# Output of a DFT surrogate for possibly hypothetical materials (not calculations)

We ran ML-DFT (r2SCAN) on Mg and Zr on each other's sites in ZrMg2 in P63/mmc (charge: 0) and found that its formation energy of a close antisite pair is 0.9 eV.

When Ga$_4$Cr$_4$Ge$_3$B$_2$O$_{21}$ in P$\bar{1}$, no. 2 is calculated with ML-DFT (r2SCAN) (remark: without LO-TO splitting), the ω$_{max}$(Γ) is 1083 cm-1.

When HfO$_2$ with a Ni$_3$Lu overlayer is calculated with ML-DFT (r2SCAN) (remark: a learned potential made the glass; this method failed a lab check), the effective workfunction Φ$_{eff}$ is 3.8 eV.

We ran ML-hybrid DFT (HSE06) on Ho on La's site in SrLaAsSe in R3m (remark: further charges may be stable; 4f levels left out) and found that its (-/0) acceptor level above the valence band is 1.8 eV.